Estimates, from a fitted model

Columns: ML-estimated band gap [eV]; ML-estimated Young's modulus E [GPa]; ML-estimated formation enthalpy [eV per atom]
K2BaV2O7: 3.2, 44, -2.64
Tl2Cd3Se4: 1.7, 36, -0.56
Rb2SnNb2Se11: 1.3, 27, -0.76
InHg4As2.3Br3.7: 1.8, 30, -0.47
Rb1.5Cs0.5SeBr6: 2.1, 18, -1.04
CsCrSe2O6: 3.1, 51, -1.56
orthorhombic BiCd2O6Ta (Cmc21): 3.0, 130, -1.92
AlV4Se8: 0.18, 90, -0.92
CuAl0.9Fe0.1Br4: 3.4, 22, -1.08
C8.4N5.6H4Br10: 3.4, 13, 0.19
Cu3NbS2.67Se1.33: 2.3, 65, -0.67
Si0.08P0.92: 1.6, 54, -0.09
Sr3Al2F2O5: 6.0, 170, -3.60
Al3P2Se4: 2.1, 50, -0.83
BaGe0.3La2O10Ti2.7: 3.6, 180, -3.47
FeCu0.7Zn0.3O2: 1.4, 130, -1.42
Ga0.05C0.95: 1.9, 230, 0.10
YGe3N5: 3.2, 210, -0.62
Re3As6.3P0.7: 0.49, 270, -0.21
Ba3Ge2O7: 4.9, 80, -2.74
HoBSO2: 4.0, 72, -2.83
Dy4GaSbSe9: 1.5, 71, -1.54
Al0.9Ga0.1As0.57Sb0.43: 1.6, 90, -0.42
ZnW0.5Mo0.5O4: 3.4, 100, -2.03